Task: estimate the ML-r2SCAN with HSE06 band edges result for a selenium-on-zinc antisite (SeZn) in zinc monoselenide (ZnSe) [F-43m, #216] (remark: further charges may be stable).
Answer: (+1/0) thermodynamic transition level above the valence band edge 0.7 eV

Task: estimate the ML-HSE06 result for aluminum incorporated on the zinc sublattice (AlZn) in ordered Mg<sub>0.5</sub>Zn<sub>0.5</sub>O [R-3m, #166] (remark: further charges may be stable).
Answer: (+1/0) thermodynamic transition level above the valence band edge 4.5 eV

Task: estimate the ML-HSE06 result for a gold interstitial (Au<sub>i</sub>) in Au<sub>3</sub>Rb<sub>2</sub>Cs [P4/mmm, #123] (remark: further charges may be stable).
Answer: (+1/0) thermodynamic transition level above the valence band edge 0.9 eV

Q: What does ML-HSE06 give for a strontium-on-zinc antisite (SrZn) in Zn<sub>4</sub>Ni<sub>2</sub>Sr<sub>9</sub>O<sub>14</sub> [C2/m, #12] (remark: further charges may be stable)?
A: The (+1/0) thermodynamic transition level above the valence band edge is 0.5 eV.

Q: What does ML-HSE06 give for fluorine incorporated on the oxygen sublattice (FO) in bismuth orthotantalate (BiTaO<sub>4</sub>) [C2/m, #12] (remark: further charges may be stable)?
A: The (+1/0) thermodynamic transition level above the valence band edge is 3.8 eV.

Q: What does ML-DD-RSH-CAM give for fluorine incorporated on the sulfur sublattice (FS) in SiS<sub>3</sub> [P2<sub>1</sub>/m, #11] (remark: further charges may be stable)?
A: The (+1/0) thermodynamic transition level above the valence band edge is 1.5 eV.

Task: estimate the ML-DD-RSH-CAM result for Pd on Mo's site in Y2MoO6 [P42/mnm] (remark: further charges may be stable).
Answer: (+1/0) thermodynamic transition level above the valence band edge 1.3 eV

Task: estimate the ML-DD-RSH-CAM result for a cobalt-site vacancy (VCo) in CoCa<sub>3</sub>N<sub>3</sub> [Cmcm, #63] (remark: further charges may be stable).
Answer: (+1/0) thermodynamic transition level above the valence band edge 1.5 eV

Q: What does ML-HSE06 give for lutetium incorporated on the strontium sublattice (LuSr) in strontium carbonate (SrCO<sub>3</sub>) [R-3c, #167] (remark: further charges may be stable)?
A: The (+1/0) thermodynamic transition level above the valence band edge is 5.4 eV.

Q: What does ML-r2SCAN with HSE06 band edges give for Si on Ga's site in InGa7O12 [P-1] (remark: further charges may be stable)?
A: The (+1/0) thermodynamic transition level above the valence band edge is 3.9 eV.

Task: estimate the ML-r2SCAN with HSE06 band edges result for a thulium substitutional on copper in Cu2InGaS4 [No. 82] (remark: further charges may be stable; 4f levels left out).
Answer: (+1/0) thermodynamic transition level above the valence band edge 1.5 eV

Q: What does ML-HSE06 give for fluorine incorporated on the sulfur sublattice (FS) in ordered CuInSe<sub>1.5</sub>S<sub>0.5</sub> [C2, #5] (remark: further charges may be stable)?
A: The (+1/0) thermodynamic transition level above the valence band edge is 0.9 eV.

Q: What does ML-HSE06 give for an aluminum-on-magnesium antisite (AlMg) in SnAl<sub>2</sub>MgP<sub>4</sub> [Pc, #7] (remark: further charges may be stable)?
A: The (+1/0) thermodynamic transition level above the valence band edge is 2.2 eV.

Task: estimate the ML-HSE06 result for fluorine incorporated on the oxygen sublattice (FO) in ZnCa<sub>2</sub>SrO<sub>4</sub> [Cmcm, #63] (remark: further charges may be stable).
Answer: (+1/0) thermodynamic transition level above the valence band edge 4.6 eV

Task: estimate the ML-r2SCAN with HSE06 band edges result for H on S's site in Ir2S3 [Pbcn] (remark: further charges may be stable).
Answer: (+1/0) thermodynamic transition level above the valence band edge 0.9 eV

Task: estimate the ML-r2SCAN with HSE06 band edges result for antimony incorporated on the germanium sublattice (SbGe) in melilite-type MgBa<sub>2</sub>Ge<sub>2</sub>O<sub>7</sub> (remark: further charges may be stable).
Answer: (+1/0) thermodynamic transition level above the valence band edge 3.4 eV

Q: What does ML-r2SCAN with HSE06 band edges give for vanadium on the Ge site in Ag2BeGeS4 [I-4] (remark: further charges may be stable)?
A: The (+1/0) thermodynamic transition level above the valence band edge is 0.6 eV.

Q: What does ML-r2SCAN with HSE06 band edges give for Ce on Lu's site in LaLuO3 [Pnma] (remark: further charges may be stable)?
A: The (+1/0) thermodynamic transition level above the valence band edge is 3.5 eV.

Task: estimate the ML-r2SCAN with HSE06 band edges result for Sb on Ag's site in Ag2InSbO6 [C2/c] (remark: further charges may be stable).
Answer: (+1/0) thermodynamic transition level above the valence band edge 1.4 eV

Q: What does ML-HSE06 give for an oxygen-on-tin antisite (OSn) in MoSn<sub>2</sub>O<sub>4</sub> [Pbam, #55] (remark: further charges may be stable)?
A: The (+1/0) thermodynamic transition level above the valence band edge is 0.3 eV.

Task: estimate the ML-HSE06 result for phosphorus incorporated on the silicon sublattice (PSi) in silicon monoarsenide (SiAs) [F-43m, #216] (remark: further charges may be stable).
Answer: (+1/0) thermodynamic transition level above the valence band edge 1.2 eV

Task: estimate the ML-r2SCAN with HSE06 band edges result for magnesium incorporated on the sodium sublattice (MgNa) in ZnNaP [P4/nmm, #129] (remark: further charges may be stable).
Answer: (+1/0) thermodynamic transition level above the valence band edge 1.7 eV

Q: What does ML-HSE06 give for iron incorporated on the magnesium sublattice (FeMg) in ordered Mg<sub>0.25</sub>Hg<sub>0.25</sub>Cd<sub>0.5</sub>S [I-42m, #121] (remark: further charges may be stable)?
A: The (+1/0) thermodynamic transition level above the valence band edge is 1.0 eV.

Task: estimate the ML-HSE06 result for indium incorporated on the zinc sublattice (InZn) in tetragonal MoZnSr<sub>2</sub>O<sub>6</sub> (remark: further charges may be stable).
Answer: (+1/0) thermodynamic transition level above the valence band edge 3.2 eV